Estimates for ideal, clean interfaces

* NbSe2(0001) deposited on Ta3B2(111): estimated r2SCAN+rVV10 separation work 2.2 J/m²
* ZrB2(0001) deposited on YbIn(111): estimated r2SCAN+rVV10 separation work 3.6 J/m²
* LuPd(110) deposited on Ta2Si(112): estimated r2SCAN+rVV10 separation work 3.34 J/m²
* Al(111) deposited on Sm2O2Se(01-11): estimated r2SCAN+rVV10 (remark: this method failed a lab check: work of separation) separation work 1.01 J/m²